Estimated by a model fitted to DFT

ML-predicted HSE06 gives the Al-on-Ga substitution immediately neighbouring F at an interstitial site in beta-Ga2O3 a Fermi-level-dependent binding energy at the host's own trapped hole's level of 0.13 eV.
ML-predicted HSE06 predicts that the As_Zr-Ti_Hf pair in HfZrO4 (Pc) (an ordered alloy) has an energy lowering upon pairing, As_Zr(+1) + Ti_Hf(+1) → As_Zr–Ti_Hf(+2) of 0.28 eV.
ML-predicted HSE06 predicts that magnesium replacing a hafnium atom paired with substitutional titanium on the hafnium sublattice in hafnon, HfSiO4 has an energy lowering upon pairing, Mg_Hf(+1) + Ti_Hf(0) → Mg_Hf–Ti_Hf(+1) of 0.19 eV.
ML-estimated HSE06 gives Be at a site normally held by Al and La substituting for Al side by side in 2H-AlN a neutral binding energy of 0.74 eV.
estimated DFT-HSE06 gives a pair made of vanadium at the Si position and Ti at the Si position in 4H-silicon carbide (P6₃mc) a binding energy (positive if they attract) (Fermi level at the valence band's top) of 0.19 eV.
ML-HSE06 gives a B_Si substitution beside Ag substituting for Si in beta-Si3N4 (P63/m) an energy lowering upon pairing, Ag_Si(0) + B_Si(-1) → Ag_Si–B_Si(-1) of 0.83 eV.
surrogate HSE06 gives a nearest-neighbor pair of interstitial Ni and Bi replacing a Ge atom in diamond-cubic Ge (Fd-3m) an energy gain upon Bi_Ge(+1) + Ni_i(0) → Bi_Ge–Ni_i(+1) of -0.1 eV.
ML-estimated HSE06 gives a complex of the Ca_Al substitutional defect and substitutional Ba on the Al site at nearest-neighbour separation in θ-Al2O3 a stabilization energy of the pair in Ba_Al(0) + Ca_Al(-1) → Ba_Al–Ca_Al(-1) of 0.43 eV.
ML-estimated HSE06 gives a Mg atom occupying a W site paired with a Te atom occupying a S site in 2H-WS2 (P63/mmc) a complex binding energy for total charge 0 of 0.84 eV.
surrogate HSE06 predicts that a complex of substitutional nitrogen on the arsenic sublattice and a nickel atom at an interstitial site in zinc-blende GaAs has a pair binding energy for a Fermi level at the conduction band's bottom of 0.29 eV.
ML-estimated HSE06 predicts that W occupying one Si site and interstitial Na side by side in diamond cubic Si (Fd-3m) has a binding energy at E_F = the valence band's top of -0.67 eV.
ML-predicted HSE06 gives the Be_Ti-Sr_Ti pair in rutile TiO2 a binding energy (positive if they attract) (between neutral defects) of 1.45 eV.
ML-HSE06 predicts that interstitial F beside a N vacancy in wurtzite GaN has a pair binding energy (v_N(+1) + F_i(+1) → v_N–F_i(+2)) of 2.65 eV.
ML-predicted HSE06 predicts that the Ga_i defect and a vacancy left by a missing Zn atom on neighbouring sites in InGaZnO4 (P2/m) (an ordered alloy) has a binding energy of the neutral pair of 7.78 eV.
estimated HSE06 gives a complex of a Cl_O substitution and a C atom at an interstitial site in cubic Sc2O3 an energy gain upon Cl_O(+1) + C_i(+2) → Cl_O–C_i(+3) of -0.24 eV.
ML-predicted HSE06 predicts that Ta on Si's site next to interstitial Cr in sinoite (Si2N2O) has a fixed-charge binding energy for Ta_Si(+1) + Cr_i(+1) → Ta_Si–Cr_i(+2) of -0.42 eV.